MgZrAs2Se6 (R3, No. 146) by ML-r2SCAN+rVV10 → highest LO phonon frequency at Γ 288 cm-1
NaCaRh4Ge4 (P4/mmm, No. 123) by ML-r2SCAN → ρλ 19.6 ×10⁻¹⁶ Ω m²
WN on InAlAs2(001) by ML-r2SCAN with HSE06 band edges (remark: this method failed a lab check) → p-type barrier height 0.82 eV
monoclinic Bi2Te2O5(TeO3)2, N at the O position (N_O), optimal growth conditions for forming the defect by ML-r2SCAN with HSE06 band edges (remark: further charges may be stable) → E_f(q = +2, EF = E_VBM) 1.19 eV